crystal & symmetry & case & method & remark & result \\
\hline
LiNb9C6Se6 & P-31m & (0001) surface & an ML model of the study of adsorption in HSE06+D4 (starting from r2SCAN's structures) & - & ΔE_O* (HSE06+D4) 2.25 eV \\
C$_4$H$_6$FeO$_6$ & P2$_1$2$_1$2$_1$ & (001) face, from the bulk band edges & ML-r2SCAN+U & - & IP 4.79 eV \\
InGaP (In fraction 0.5625)/InGaAs (In fraction 0.5), (001) orientation, at the in-plane lattice constant of In$_{0.125}$Al$_{0.875}$As & - & - & ML-HSE06+SOC & this method failed a lab check & conduction-band offset (In$_{0.5}$Ga$_{0.5}$As minus In$_{0.5625}$Ga$_{0.4375}$P) -0.47 eV \\
YMnWO$_6$ & Pna2$_1$ & yttrium-site hafnium, in the growth regime where the defect forms most readily & ML-r2SCAN with HSE06 band edges & further charges may be stable & defect formation energy with E$_F$ halfway between the VBM and CBM -0.16 eV \\